Approximate values from a learned model (not first-principles results).

Ti₃B₄(001) [Immm]/GaSe(0001) [P6₃/mmc] / ML-r²SCAN+rVV10 (remark: this method failed a lab check) / work per unit area to separate the interface into two free surfaces 1.27 J/m²
P6/mmm SrPd5(10-10) on I-42d ZnSnP2(110) / ML-r²SCAN+rVV10 (remark: this method failed a lab check) / work per unit area to separate the interface into two free surfaces 2.79 J/m²
I41/amd Sn(100) on P4/mmm CoPt(100) / ML-r²SCAN+rVV10 (remark: this method failed a lab check) / work per unit area to separate the interface into two free surfaces 3.15 J/m²
CaTiO₃(100) [Pnma]/SnTe(110) [Fm-3m], coincidence cell 2 / ML-r²SCAN+rVV10 (remark: this method failed a lab check) / work per unit area to separate the interface into two free surfaces 0.46 J/m²
P63/mmc C(0001) on Fm-3m Cs2ZrCl6(111) / ML-r²SCAN+rVV10 (remark: this method failed a lab check) / work per unit area to separate the interface into two free surfaces 0.25 J/m²
CdSe(110) [F-43m]/Na₃OCl(110) [Pm-3m] / ML-r²SCAN+rVV10 (remark: this method failed a lab check) / work per unit area to separate the interface into two free surfaces 0.73 J/m²
AuSn(10-11) [P6₃/mmc]/LaMg₃(110) [Fm-3m] / ML-r²SCAN+rVV10 (remark: this method failed a lab check) / work per unit area to separate the interface into two free surfaces 2.25 J/m²
NdMg₂(100) [Fd-3m]/YH₂(111) [Fm-3m] / ML-r²SCAN+rVV10 (remark: this method failed a lab check) / work per unit area to separate the interface into two free surfaces 1.27 J/m²
I4/mmm VNi3(101) on P63/mmc MoSe2(0001) / ML-r²SCAN+rVV10 (remark: this method failed a lab check) / work per unit area to separate the interface into two free surfaces 1.73 J/m²
GeF₂(101) [P2₁2₁2₁]/AlGaAs₂(112) [P-4m2] [zincblende (110)] / ML-r²SCAN+rVV10 (remark: this method failed a lab check) / work per unit area to separate the interface into two free surfaces 0.63 J/m²
Fd-3m ZrMo2(100) on P63mc InN(10-10) / ML-r²SCAN+rVV10 (remark: this method failed a lab check) / work per unit area to separate the interface into two free surfaces 3.86 J/m²
P63/mmc C(0001) on C2/c SnNb2O6(001) / ML-r²SCAN+rVV10 (remark: this method failed a lab check) / work per unit area to separate the interface into two free surfaces 0.26 J/m²